Learned estimates of DFT results for materials that may not exist (not simulated directly)

With ML-r2SCAN meta-GGA, we obtain for Ca2Sn2Ge (calcium tin germanide) (C2/m, #12) a fraction of daylight transmitted by a 10-nm-thick film of 22.0 %.